Estimates, from a fitted model

Columns: ML-estimated highest phonon frequency [THz]; ML-estimated formation enthalpy [eV/atom]; ML-estimated incompressibility [GPa]; ML-estimated volume per atom [Å³]; ML-estimated Debye temperature [kelvin]
WCs₂O₂F₄: 30.1, -2.78, 20.5, 19.3, 162
Gd2Ga2C3N8: 58.1, -0.71, 97, 13.4, 382
Cs₂NaSc₀.₉₉Cr₀.₀₁F₆: 14.9, -3.60, 37.6, 17.6, 292
PtMgLa₂O₆: 20.4, -2.81, 157, 12.5, 406
HoNdRb₂Se₄: 5.50, -1.97, 38.0, 31, 215
Ru₃O₄: 19.5, -0.96, 268, 10.4, 518
TlFeO2: 19.6, -1.31, 66, 15.9, 245
SrSe₂: 7.16, -1.54, 47.0, 28, 232